Surrogate-model predictions

Crystal  Symmetry  System  Method  Binding energy for E_F pinned at the conduction band's bottom [eV]
alpha-Al2O3  R-3c  Mg-on-Al substitution immediately neighbouring one Fe atom in place of a host Al atom  ML-predicted HSE06  -0.85